# A fitted model's guesses for materials that may not exist (not simulated directly)

We ran ML-r²SCAN on Ti₅Ge (P6̄2m, no. 189) and found that its bulk modulus is 125 GPa.